Surrogate-model predictions for real and hypothetical materials (not simulated directly)

crystal & symmetry & system & method & remark & result \\
\hline
tetragonal AgMg$_2$Y$_2$(110) surface & I4/mmm & - & an ML model of the study of adsorption in HSE06+D4 (starting from r2SCAN's structures) & - & H adsorption energy (HSE06+D4) -1.0 eV \\
monoclinic Al$_2$Ca$_3$Sb$_4$ & C2/c & antisite aluminum on the calcium sublattice (AlCa) & ML-DFT-HSE06 & further charges may be stable & (0/−) thermodynamic transition level above the valence band edge 0.5 eV \\
orthorhombic CoErGa & Pnma & pair of Ga_Co and Co_Ga antisite defects, charge: 0 & ML-DFT-r2SCAN & - & formation energy of a close antisite pair 0.9 eV \\
Ru$_2$P contact on InAlP$_2$(001) & - & - & ML-r2SCAN with HSE06 band edges & this method failed a lab check & n-type SBH 1.0 eV \\